Machine-learning estimates for real and hypothetical materials:

When Zn₂SO (P2₁) is calculated with ML-PBEsol, the K0 is 98 GPa.

We ran ML-r2SCAN on ScAlN₂ (P3m1) and found that its K0 is 191 GPa.

When GeV₄O₁₂ (P1̄) is calculated with ML-r2SCAN+rVV10, the K0 is 55 GPa.

We ran ML-r2SCAN on Co₂Be₃Sn₃ (Pbam) and found that its K0 is 111 GPa.

We ran ML-r2SCAN+rVV10 on Ba₃Te₂Se (Immm) and found that its K0 is 34.9 GPa.

We ran ML-r2SCAN on OP₂ (Pnnm) and found that its K0 is 47.6 GPa.

When Ag3CsCr2O8 (C2/c) is calculated with ML-r2SCAN, the K0 is 45.9 GPa.

We ran ML-r2SCAN on BaCaTh₂Nb₄O₁₆ (C2/m) and found that its K0 is 106 GPa.

When La₃Ir₂Ge₄ (C2/m) is calculated with ML-r2SCAN, the K0 is 96 GPa.

When RbLi₆Ti₁₂B₃₂ (P6/mmm) is calculated with ML-r2SCAN, the K0 is 99 GPa.

When Zn₃Al₃C (Fd3̄m) is calculated with ML-r2SCAN, the K0 is 109 GPa.

We ran ML-r2SCAN on W₂Ni₃Pt₄ (C2/m) and found that its K0 is 285 GPa.